ML-hybrid DFT (HSE06) predicts that the (10-12) face of InLaTeSe<sub>6</sub> in P-31c (from the bulk band edges) has an ionization potential of 5.93 eV. ML-DFT (r2SCAN) gives Ag<sub>4</sub>B<sub>15</sub>Co<sub>70</sub>Mo<sub>11</sub> glass (remark: a learned potential made the glass) a formation energy of 0.15 eV/atom. ML-hybrid DFT (HSE06) gives a Hg atom occupying a Cd lattice site in hexagonal cesium cadmium tribromide (remark: further charges may be stable) a transition level above valence band (+1/0) of 0.42 eV. ML-hybrid DFT (HSE06) predicts that devitrite (Ca<sub>3</sub>Na<sub>2</sub>Si<sub>6</sub>O<sub>16</sub>) has an estimated band gap of 6.45 eV.